# Estimates from a network trained on simulations for known or invented materials

Compound, Symmetry, Theory, Result
InAs0.1875P0.8125/In0.875Ga0.125As0.4375P0.5625 on InP(001), -, ML-HSE06 + SOC, estimated second layer's gap 0.93 eV
Ba2SbAs, Cm, ML-r²SCAN+rVV10, interband ε2 (1.25 eV) 4.18
rhombohedral ordered RbI0.5Br0.5, R-3m, ML-r²SCAN+rVV10 shifted to the HSE06 gap, onset of direct absorption at 10 per μm 5.78 eV
rhombohedral LuNaSe2, R-3m, ML-r²SCAN+rVV10 and r²SCAN, total infrared intensity 828 km/mol